Task: estimate the ML-r2SCAN+rVV10 result for C20H28AuSe6 (P-1).
Answer: density of states at the Fermi energy 0.082 per eV per atom

Q: What does ML-r2SCAN meta-GGA give for RuNi3Pt2 (P-42c)?
A: The saturation magnetic polarisation Js is 0.324 T.

Task: estimate the ML-HSE06 hybrid DFT result for Rb3Ca6Gd2Pa3Ta2O23 (Ima2).
Answer: predicted direct gap Eg,dir with spin-orbit coupling included 4.90 eV

Q: What does ML-r2SCAN meta-GGA give for Zr3La (Pm-3n)?
A: The average volume per atom is 26.4 Å³/atom.

Q: What does ML-r2SCAN meta-GGA give for SmZn17Ni7Au7 (Pbcn)?
A: The intensity reflection coefficient at 550 nm is 58.1 %.

Task: estimate the ML-r2SCAN meta-GGA result for LaGa2AgGe4Mo27 (P4/nmm).
Answer: E_form (SOC) -0.09 eV/atom

Q: What does ML-r2SCAN meta-GGA give for Ca3IrIn3 (C2/m)?
A: The crystal density is 5.76 g/cm^3.

Task: estimate the ML-r2SCAN+rVV10 result for Sb(0001) on AlF3(11−20) (rhombohedral trifluoride structure) (remark: this method failed a lab check).
Answer: contact angle 114 degrees

Task: estimate the ML-r2SCAN+U result for Mo2AlVO6 (R3).
Answer: mh* along c 5.6 m0

Q: What does ML-r2SCAN+rVV10 shifted to the HSE06 gap give for SrMgAsBr (R-3m)?
A: The birefringence Δn at 589 nm is 0.066.

Task: estimate the ML-r2SCAN meta-GGA result for Ga5RhPd (P4/mmm).
Answer: interband imaginary permittivity ε″ at 0.5 eV 58

Q: What does ML-HSE06 hybrid DFT give for AgScCeS4 (Imma)?
A: The birefringence Δn is 0.093.

Task: estimate the ML-r2SCAN meta-GGA result for Co4NGe6 (P-1).
Answer: cohesive energy of the solid 4.33 eV/atom

Q: What does ML-r2SCAN meta-GGA give for Sr2CdRh4Ca3 (P-4m2)?
A: The interband imaginary permittivity ε″ at 5 eV is 3.83.

Q: What does ML-r2SCAN meta-GGA give for Ba3Er2O5Te (P4/mmm)?
A: The hole effective mass in the ab plane is 0.55 m0.

Q: What does ML-r2SCAN meta-GGA give for Ti2Nb6Si5Ag3Ge2 (P-3m1)?
A: The Fermi-surface rms average of vF is 3.20 ×10⁵ m/s.

Q: What does ML-r2SCAN+U and HSE06 give for CuAl2O4 (copper(II) aluminate) (P4122)?
A: The wavenumber ν̃ of the most intense IR line is 535 cm-1.

Q: What does ML-r2SCAN meta-GGA give for Na2Hf5In5Sn3Ge3 (R3)?
A: The modulus of elasticity in tension is 91 GPa.

Task: estimate the ML-r2SCAN meta-GGA result for Zr4NbMoIr5 (Immm).
Answer: Re(ε) at 633 nm 6.9

Q: What does ML-r2SCAN shifted to the HSE06 gap give for Cr4SnO8 (F-43m)?
A: The n∞ is 2.11.

Task: estimate the ML-r2SCAN+U shifted to the HSE06 gap result for Tl2CoF4 (C2/m).
Answer: direct absorption onset at α = 10 μm⁻¹ 4.85 eV

Task: estimate the ML-r2SCAN+rVV10 result for Sr4Al3Zn46 (P21212).
Answer: universal elastic anisotropy index 0.099

Task: estimate the ML-r2SCAN meta-GGA result for RbZn(HSeO3)2Cl (P2/c).
Answer: predicted dE_g^dir/d ln V 0.25 eV

Q: What does ML-r2SCAN meta-GGA give for La3Al7Co2Ni3 (P-62m)?
A: The density of states at the Fermi energy is 0.611 per eV per atom.

Q: What does ML-r2SCANh, of the electrons alone, at long wavelengths give for Rb4LiNb5Fe2O18 (P1)?
A: The birefringence Δn is 0.073.

Task: estimate the ML-r2SCAN meta-GGA result for Au2GeAl (P63/mmc).
Answer: ħω of the lowest plasmon 13.5 eV

Task: estimate the ML-r2SCAN meta-GGA result for Y4AuSe3 (Cmmm).
Answer: interband imaginary permittivity ε″ at 3 eV 4.90

Q: What does ML-r2SCAN+rVV10 give for B16H12CdN6Ga4 (P21/c)?
A: The first-order pressure coefficient of the electronic gap is -48 meV/GPa.

Task: estimate the ML-r2SCAN with HSE06 band edges result for Ti substituting for Al (Ti_Al) in Y3Al5S12 (Ia-3d) (in the growth that favours it most) (remark: further charges may be stable).
Answer: ΔEf(q = -1) with the Fermi energy at the VBM 3.57 eV

Q: What does ML-r2SCAN meta-GGA give for VNb4W3 (Pmna)?
A: The bandwidth of hyperbolic dispersion is 0.000 eV.

Task: estimate the ML-r2SCAN meta-GGA result for V2CoAg8Pd9Se24 (Pmn21).
Answer: interband imaginary permittivity ε″ at 1.25 eV 17.5

Task: estimate the ML-r2SCAN meta-GGA result for TiZnNbRh (P4mm).
Answer: interband imaginary permittivity ε″ at 1.5 eV 33.6